{"compound": "BaSb₃S₃F₅", "space_group": "#1", "method": "ML-DFT-HSE06", "estimated band gap with SOC [eV]": 2.6}
{"compound": "Rb₂HfSnTe₄", "space_group": "#10", "method": "ML-r2SCAN+rVV10", "estimated band gap with SOC [eV]": 0.1}
{"compound": "SrZnP₂Sn", "space_group": "#44", "method": "ML-DFT-r2SCAN", "estimated band gap with SOC [eV]": 0.3}
{"compound": "Sr₄RuO₅", "space_group": "#87", "method": "ML-DFT-HSE06", "estimated band gap with SOC [eV]": 2.0}
{"compound": "RbVI₆", "space_group": "#5", "method": "ML-r2SCAN+rVV10", "estimated band gap with SOC [eV]": 0.1}
{"compound": "Cs₂MoO₂F₄", "space_group": "#40", "method": "ML-DFT-HSE06", "estimated band gap with SOC [eV]": 5.2}
{"compound": "ZnIO₄", "space_group": "#2", "method": "ML-DFT-r2SCAN", "estimated band gap with SOC [eV]": 2.4}
{"compound": "Mg₇Zr(BO₃)₆", "space_group": "#148", "method": "ML-DFT-HSE06", "estimated band gap with SOC [eV]": 6.4}
{"compound": "BaMg₂SnSe₄", "space_group": "#1", "method": "ML-DFT-HSE06", "estimated band gap with SOC [eV]": 2.2}
{"compound": "Ba₂CaO₃", "space_group": "#15", "method": "ML-DFT-HSE06", "estimated band gap with SOC [eV]": 4.3}
{"compound": "Sc₄₆Si₈Se₁₆S", "space_group": "#15", "method": "ML-DFT-r2SCAN", "estimated band gap with SOC [eV]": 0.0}
{"compound": "CsK₃Na₂TlBr₇", "space_group": "#2", "method": "ML-r2SCAN+rVV10", "estimated band gap with SOC [eV]": 3.8}
{"compound": "CaAu2Ti2", "space_group": "P4/nmm", "method": "ML-DFT-r2SCAN", "estimated band gap with SOC [eV]": 0.0}
{"compound": "Y₂CaPd₃Sb₄", "space_group": "#115", "method": "ML-DFT-HSE06", "estimated band gap with SOC [eV]": 0.0}
{"compound": "K₃Ca₆IO₉", "space_group": "#44", "method": "ML-DFT-r2SCAN", "estimated band gap with SOC [eV]": 2.4}
{"compound": "Ga₂₇AgGe₂Pd₉", "space_group": "#8", "method": "ML-DFT-r2SCAN", "estimated band gap with SOC [eV]": 0.0}